GaNi₄Pt₃SnSr in P-3m1, trigonal; ML-r2SCAN; interband ε2 (0.5 eV): 59
Cr4Co3Ir3 in P4/mmm; ML-r2SCAN; interband ε2 (0.5 eV): 115
S₂SbY in Cmcm, orthorhombic; ML-r²SCAN+rVV10; interband ε2 (0.5 eV): 3.4
lanthanum chromium silicide (La₂CrSi₂) in P4/mbm, tetragonal; ML-r2SCAN; interband ε2 (0.5 eV): 28